Properties predicted by machine learning for materials that may not exist.

Crystal  Space group  Theory  Work function [eV]
tetragonal Al4Ag(120) surface  I4/m, No. 87  ML-r²SCAN  4.1